{"formula": "CuNiFe4O8", "sg": "R3m", "case": "at a temperature of 300 K", "xc": "ML-r²SCAN+U", "monoisotopic lattice thermal conductivity [W m⁻¹ K⁻¹]": 10}
{"formula": "largely disordered LaZr–a-HfO2 interface", "xc": "ML-DFT-r2SCAN", "remark": "a learned potential made the glass; this method failed a lab check", "metal gate effective work function [eV]": 3.3}
{"formula": "As (01-12)/monolayer SnS", "xc": "ML-r²SCAN+rVV10 with HSE06 band edges", "remark": "this method failed a lab check", "Ec − EF at the interface [eV]": 1.2}
{"formula": "KRb3ZrAs3", "sg": "Cmcm", "xc": "ML-DFT-r2SCAN", "bulk elastic modulus [GPa]": 20}
{"formula": "RbCaCl3F18", "sg": "P3", "xc": "ML-DFT-HSE06", "estimated E_gap [eV]": 5.0}
{"formula": "Mg2Pt9Rh", "sg": "P4/mmm", "xc": "ML-DFT-r2SCAN", "modulus of elasticity in shear [GPa]": 88}
{"formula": "Na9Cu7O8", "sg": "Amm2", "case": "(122) surface", "xc": "ML-DFT-r2SCAN", "VBM depth below vacuum [eV]": 3.1}
{"formula": "TiCrAg", "sg": "P4/nmm", "xc": "ML-DFT-r2SCAN", "estimated E_gap [eV]": 0.0}
{"formula": "Bi2SeS2", "sg": "Pnma", "xc": "ML-r²SCAN+rVV10", "effective hole mass [m₀]": 1.0}
{"formula": "monolayer InSe on IrO2(110)", "xc": "ML-r²SCAN+rVV10 with HSE06 band edges", "remark": "this method failed a lab check", "Ec − EF at the interface [eV]": 1.0}
{"formula": "Ba4Cu8Ge3S2O (211) surface", "sg": "F-43m", "xc": "ML-DFT-r2SCAN", "vacuum work function [eV]": 3.0}
{"formula": "V2O3(OH)2", "sg": "C2/m", "xc": "ML-DFT-HSE06", "estimated E_gap [eV]": 2.2}
{"formula": "IrP3O9", "sg": "P-1", "xc": "ML-HSE06 with spin-orbit coupling where it matters, over all directions", "average electron effective mass [m₀]": 2.7}
{"formula": "Co2BeSb2 (001) surface", "sg": "P2_1/m", "xc": "ML-DFT-r2SCAN", "specific surface energy [J m-2]": 0.5}
{"formula": "CuCo5O8", "sg": "R-3m", "xc": "ML-r²SCAN+U", "modulus of elasticity in shear [GPa]": 88}
{"formula": "urusovite (CuAlO(AsO4))", "case": "(010) facet, from the bulk band edges", "xc": "ML-r²SCAN+U", "VBM depth below vacuum [eV]": 8.0}
{"formula": "In0.4375Al0.3125Ga0.25As0.4375P0.5625/GaAs grown on GaAs(001)", "xc": "ML-HSE06+SOC", "remark": "this method failed a lab check", "electron barrier from In0.4375Al0.3125Ga0.25As0.4375P0.5625 into GaAs [eV]": -0.2}
{"formula": "polar orthorhombic zirconia", "case": "substitutional selenium impurity at the oxygen site (Se_O)", "xc": "ML-DD-RSH-CAM", "remark": "further charges may be stable", "charge-state transition level (1-/0) referenced to the VBM [eV]": 5.7}
{"formula": "MoO2 (010) with a Pb (111) overlayer", "xc": "ML-r²SCAN+rVV10", "remark": "this method failed a lab check", "interfacial cleavage energy [J m-2]": 0.5}
{"formula": "YScO3/PbZr0.25Ge0.75O3 on NaSbO3(001)", "xc": "an ML model of a dielectric-dependent hybrid+SOC", "remark": "this method failed a lab check", "electron barrier from YScO3 into PbZr0.25Ge0.75O3 [eV]": -2.7}
{"formula": "PdZnIn", "sg": "Cmcm", "xc": "ML-DFT-r2SCAN", "electrical resistivity at 300 K [μΩ cm]": 11}
{"formula": "Si0.67Hf0.33O1.06N0.62 glass", "xc": "ML-r²SCAN+rVV10", "remark": "a learned potential made the glass", "formation energy [eV/atom]": -2.4}
{"formula": "TaMoN/GaP (100)", "xc": "ML-DFT-r2SCAN", "interfacial energy per unit area (γ_int) [J m-2]": 0.4}
{"formula": "Ca2FeSn8Ir7Ru2", "sg": "C2/m", "case": "neutral ruthenium vacancy (V_Ru), ruthenium-rich environment", "xc": "ML-DFT-r2SCAN", "E_form [eV]": 0.6}